Neural-network predictions for real and hypothetical materials:

Calculations on the (110) surface of KNaTlBi [P4/nmm] with ML-r2SCAN meta-GGA yield an ionization potential of 3.09 eV.
With ML-r2SCAN meta-GGA, we obtain for a (10-14)-oriented GdO2Rb surface [R-3m, no. 166] an ionization potential of 3.56 eV.
Calculations on a (001)-oriented AgCa2F8La surface [I4/mmm, no. 139] with ML-r2SCAN meta-GGA yield an ionization potential of 6.22 eV.
Calculations on the (110) surface of AgGa3P2Se2 [P-4m2] with ML-r2SCAN meta-GGA yield an ionization potential of 5.58 eV.
Calculations on a (001)-oriented Ni3O8P2 surface [Cmce, no. 64] with ML-r²SCAN+U yield an ionization potential of 6.53 eV.
With ML-r²SCAN+rVV10, we obtain for the (10-14) surface of Bi2CdSe4 [R-3m] an ionization potential of 5.13 eV.
Calculations on a (11-20)-oriented C5CeO36Sr24 surface [P-3, no. 147] with ML-r2SCAN meta-GGA yield an ionization potential of 3.56 eV.
With ML-r2SCAN meta-GGA, we obtain for the (10-1) surface of S4At2O15 [P1] an ionization potential of 8.22 eV.
Calculations on a (110)-oriented As2GeIn4Se surface [I-42m, no. 121] with ML-r²SCAN+rVV10 yield an ionization potential of 5.06 eV.
With ML-r²SCAN+rVV10, we obtain for a (130)-oriented AgNa2Sb surface [Cmcm, no. 63] an ionization potential of 3.61 eV.
With ML-r2SCAN meta-GGA, we obtain for the (101) surface of Mg3MoN4 [C2] an ionization potential of 4.50 eV.
Calculations on a (31-42)-oriented CuO5Y3 surface [R-3, no. 148] with ML-r2SCAN meta-GGA yield an ionization potential of 4.18 eV.
Calculations on a (331)-oriented InLiSe2 surface [Fd-3m, no. 227] with ML-r2SCAN meta-GGA yield an ionization potential of 5.61 eV.
With ML-r2SCAN meta-GGA, we obtain for a (101)-oriented Ag2As4O14Se surface [P2_12_12_1, no. 19] an ionization potential of 6.75 eV.
With ML-r²SCAN+rVV10, we obtain for a (010)-oriented Ba2Cs4Sb4Sn surface [Cmc2_1, no. 36] an ionization potential of 2.16 eV.
With ML-r2SCAN meta-GGA, we obtain for a (100)-oriented O8S5 surface [C2/m, no. 12] an ionization potential of 6.76 eV.
With ML-r²SCAN+rVV10, we obtain for a (100)-oriented AgSiTe4TlZn surface [I-4, no. 82] an ionization potential of 5.26 eV.
Calculations on a (110)-oriented GeS3SeTm2 surface [I-4, no. 82] with ML-r²SCAN+rVV10 (remark: 4f levels left out) yield an ionization potential of 5.21 eV.
Calculations on the (100) surface of TiNi3S4O12 [C2/c] with ML-r²SCAN+U+rVV10 yield an ionization potential of 6.54 eV.
With ML-r2SCAN meta-GGA, we obtain for a (110)-oriented NaO4PbTl surface [Imma, no. 74] an ionization potential of 6.03 eV.
With ML-r²SCAN+U, we obtain for a (0001)-oriented CrO6SbTh surface [P-31c, no. 163] an ionization potential of 4.88 eV.
Calculations on a (0001)-oriented Li2N2Sn surface [P-3m1, no. 164] with ML-r2SCAN meta-GGA yield an ionization potential of 2.92 eV.
With ML-r2SCAN meta-GGA, we obtain for the (001) surface of PrRuO3 [Pnma] (remark: 4f levels left out) an ionization potential of 4.30 eV.
Calculations on the (110) surface of HfMg5ZrBe12As4N9 [C2] with ML-r2SCAN meta-GGA yield an ionization potential of 3.44 eV.